Approximate values from a learned model for materials that may not exist:

HfNb2O7 [C2/c] / ML-r2SCAN+U (remark: without LO-TO splitting) / top optical phonon 917 cm-1
monoclinic Sr3Hf2ZnSn2Te10 [C2/c, monoclinic] / ML-r2SCAN+rVV10 (remark: without LO-TO splitting) / top optical phonon 186 cm-1